Compound, Symmetry, Case, Method, Migration energy barrier [eV]
MgSiGeO5, P-1, "Mg migration by the vacancy mechanism, charge: 2, path: the easiest", ML-r²SCAN on a learned potential's paths, 2.3
GaO, P42/m, "O diffusion via vacancies, ion charge: 3, path: the easiest", ML-r²SCAN on a learned potential's paths, 1.2
Nb2Ni3S8, Pbam, "interstitial Nb diffusion, ion charge: 1, path: the easiest", ML-HSE06 on a learned potential's paths, 1.3
CoCuO2, R-3m, "O diffusion via vacancies, path: the easiest", ML-r²SCAN+U on a learned potential's paths, 3.2
AcScTiO5, C2, "O diffusion via vacancies, ion charge: -2, path: the easiest", ML-r²SCAN on a learned potential's paths, 0.6
CaScAu2Si2, P-6m2, "Sc diffusion via vacancies, path: the easiest", ML-r²SCAN on a learned potential's paths, 2.4
Mg2Ge2AsP3, C2, "Mg diffusion via vacancies, ion charge: 2, path: the easiest", ML-r²SCAN on a learned potential's paths, 0.7
CeBe3CdSb3Te10, Cc, "Te migration by the vacancy mechanism, charge: -2, path: the easiest", ML-r²SCAN+rVV10 on a learned potential's paths, 1.0
PS2, Pnma, "S diffusion via vacancies, ion charge: -2, path: the easiest", ML-r²SCAN+U on a learned potential's paths, 0.7
La5Sc4Si3Os, Cmmm, "Os migration by the vacancy mechanism, path: the easiest", ML-r²SCAN on a learned potential's paths, 2.6
ZnSiP2, I-42d, "Zn migration by the vacancy mechanism, charge: 2, path: the easiest", ML-HSE06 on a learned potential's paths, 1.3
Pd, P42/mnm, "Pd diffusion via vacancies, path: the easiest", ML-r²SCAN on a learned potential's paths, 0.9